# Output of a DFT surrogate for known or invented materials

ML-RPBE run on Sc9Pt10 (I4/m), (120) surface finished: DFT-RPBE CH₃ adsorption energy = 0.50 eV
ML-DFT-r2SCAN run on Lu₂BC₂ (I4/mmm), (001) facet finished: E_surf = 1.86 J/m2
ML-DFT-r2SCAN run on La6Ni4Sn2As3P3Pt3 (R3m) finished: elastic shear modulus = 44.5 GPa
ML-DFT-r2SCAN run on stack with a mixed oxide of germanium (75%) and gallium (25%) between amorphous SiO₂ and amorphous HfO₂ (remark: a learned potential made the glass; this method failed a lab check; the HfO2 is largely crystalline) finished: ΔVth = -0.006 V